Machine-learning estimates, not calculations

* α-quartz germania (P3121, trigonal), Lu-for-Ge substitution complexed with an O-site vacancy: estimated HSE06 binding energy (positive if they attract) (Fermi level at the host's own trapped hole's level) 0.37 eV
* zinc blende gallium(III) arsenide (F-43m, cubic), antisite As on the Ga sublattice complexed with a Ta-for-Ga substitution: surrogate HSE06 (remark: shallow levels aren't counted) transition level above valence band (+1/0) 0.92 eV
* wurtzite GaN (P63mc), As on N's site next to Y on Ga's site: ML-estimated HSE06 (remark: shallow levels aren't counted) transition level above valence band (+4/+2) 0.02 eV
* monoclinic HfO2 (P21/c), Na on Hf's site next to interstitial Li: ML-HSE06 binding energy (positive if they attract) (Na_Hf(0) + Li_i(+1) → Na_Hf–Li_i(+1)) 0.53 eV
* SrTiO3 (STO) (I4/mcm, tetragonal), interstitial As diffusion, tetragonal, singly negative: ML-HSE06 migration barrier 1.09 eV
* InP (indium(III) phosphide) (F-43m, cubic), interstitial Ge diffusion, zinc-blende, net charge +4: ML-estimated r2SCAN migration barrier 1.93 eV
* wurtzite aluminum nitride (P63mc, hexagonal), Fe-for-Al substitution complexed with an Al-site vacancy: ML-HSE06 (remark: shallow levels aren't counted) transition level above valence band (0/-1) 1.92 eV
* low quartz (silicon dioxide), Ga-for-Si substitution complexed with a Na-for-Si substitution: ML-predicted HSE06 binding energy (positive if they attract) (Ga_Si(-1) + Na_Si(-1) → Ga_Si–Na_Si(-2)) 0.26 eV
* Ge (germanium) (Fd-3m, cubic), interstitial Pd diffusion, diamond-cubic, singly positive: ML-r2SCAN migration barrier 0.1 eV
* SiC (silicon carbide) (P63mc, hexagonal), interstitial Ba diffusion, 4H, doubly positive: surrogate HSE06 migration barrier 2.32 eV
* SnO (stannous oxide) (P4/nmm, tetragonal), interstitial Sb diffusion, tetragonal, net charge +5: ML-HSE06 migration barrier 1.47 eV
* monoclinic zirconium dioxide (P21/c, monoclinic), C-for-O substitution complexed with an In-for-Zr substitution: surrogate HSE06 binding energy (positive if they attract) (C_O(-2) + In_Zr(-1) → C_O–In_Zr(-3)) -0.18 eV
* corundum (aluminum oxide), C-for-Al substitution complexed with the Al self-interstitial: ML-predicted HSE06 binding energy (positive if they attract) (Fermi level at the conduction band's bottom) 6.24 eV
* sinoite (disilicon dinitride oxide), B-for-Si substitution complexed with a Lu-for-Si substitution: ML-predicted HSE06 binding energy (positive if they attract) (Fermi level at the valence band's top) 1.1 eV
* diamond cubic silicon (Fd-3m, cubic), Cl at a substitutional site complexed with a Co interstitial: ML-predicted HSE06 binding energy (positive if they attract) (Fermi level at the conduction band's bottom) 1.33 eV
* c-indium(III) oxide, Ca-for-In substitution complexed with a Nb-for-In substitution: estimated HSE06 binding energy (positive if they attract) (Ca_In(-1) + Nb_In(+2) → Ca_In–Nb_In(+1)) 1.01 eV
* 2H-molybdenum disulphide, Ge-for-Mo substitution complexed with a Ni interstitial: ML-estimated HSE06 binding energy (positive if they attract) (between neutral defects) 1.36 eV
* beta-gallium(III) oxide, Ge-for-Ga substitution complexed with a N interstitial: surrogate HSE06 binding energy (positive if they attract) (Ge_Ga(+1) + N_i(0) → Ge_Ga–N_i(+1)) -0.02 eV
* C-type scandia, N-for-O substitution complexed with a Ti-for-Sc substitution: ML-predicted HSE06 binding energy (positive if they attract) (N_O(-1) + Ti_Sc(-1) → N_O–Ti_Sc(-2)) -0.12 eV
* AlAs (F-43m), Cl migration by the vacancy mechanism, zinc-blende, on As's site, paired with a vacancy of As, charge -1: ML-predicted HSE06 migration barrier 2.8 eV
* cubic cadmium telluride, B-for-Cd substitution complexed with a Ta-for-Cd substitution: surrogate HSE06 binding energy (positive if they attract) (B_Cd(+1) + Ta_Cd(+1) → B_Cd–Ta_Cd(+2)) -0.17 eV
* ZnSe (F-43m), W migration by the vacancy mechanism, zinc-blende, on Zn's site, paired with a vacancy of Zn, charge -3: ML-estimated r2SCAN migration barrier 1.71 eV
* rutile titania (P42/mnm, tetragonal), F-for-O substitution complexed with a Si-for-Ti substitution: ML-predicted HSE06 binding energy (positive if they attract) (F_O(+1) + Si_Ti(+1) → F_O–Si_Ti(+2)) 0.01 eV
* GaSb (gallium antimonide) (F-43m, cubic), interstitial S diffusion, zinc-blende, doubly positive: surrogate r2SCAN migration barrier 0.97 eV